Surrogate-model predictions

{"compound": "monoclinic HfO2", "system": "Sr on Hf's site next to interstitial Co", "method": "estimated HSE06", "remark": "shallow levels aren't counted", "thermodynamic -2/-3 level above the valence band [eV]": 5.45}
{"compound": "α-Al2O3", "system": "O vacancy immediately neighbouring Cu at an interstitial site", "method": "ML-HSE06", "binding energy, neutral complex from neutral partners [eV]": 2.91}
{"compound": "alpha-quartz SiO2", "system": "nearest-neighbour pair of S substituting for O and the Hf_Si substitutional defect", "method": "ML-predicted HSE06", "remark": "shallow levels aren't counted", "ε(+1/0) above the valence band maximum [eV]": 2.15}
{"compound": "SiC", "space_group": "P63mc", "system": "Bi_Si-V_Si pair [+2], 4H", "method": "ML-predicted r2SCAN", "migration barrier [eV]": 5.92}